All values below are estimates from a machine-learned model of what the named method would give, not calculations or measurements. Some random noise has been added.

Checked the surrogate r2SCAN meta-GGA work of separation after relaxation for the Pd(001)/BaO-terminated BaTiO3(001) (cubic perovskite type) interface after the addition of 3.8 atoms of Ti per square nanometre (remark: not checked against measurements) and got 1.27 J/m^2.
Property: interfacial work of separation; system: NiAl(110) bonded to ZrSi(111) (FeB type) with Si at 14.1 atoms per nm² in between (remark: not checked against measurements); surrogate r2SCAN meta-GGA value: 2.06 J/m^2.
Here the work of separation (relaxed, with the impurity staying on whichever surface gives the lower energy) for Rh(111) on HfO2(001) (tetragonal zirconia structure) with 2.6e14 N atoms per square centimetre trapped beneath the film (remark: not checked against measurements) is given by surrogate r2SCAN meta-GGA as 0.8 J/m^2.
Result for an interface holding 12.5 Cl atoms per square nanometre between Ru(0001) and Ta2O5(100) (B-type pentoxide type) (remark: not checked against measurements), surrogate r2SCAN meta-GGA level, relaxed separation work: 0.2 J/m^2.
If you need the film-substrate work of separation (including relaxation, with the impurity remaining on the surface where it is more stable) for Ni(111) on WO3(010) (monoclinic tungsten trioxide type) with 6.3e14 H atoms per square centimetre where the two meet (remark: not checked against measurements), surrogate r2SCAN meta-GGA gives 0.5 J/m^2.
The surrogate r2SCAN+rVV10 number for the relaxed film-substrate work of separation of an overlayer of Ag(111) on LaOBr(001) (matlockite type) with Cl at a dose of 3.5e14 cm^-2 at the buried interface (remark: this method failed a lab check: a work of adhesion's change between two substrates) is 0.3 J/m^2.
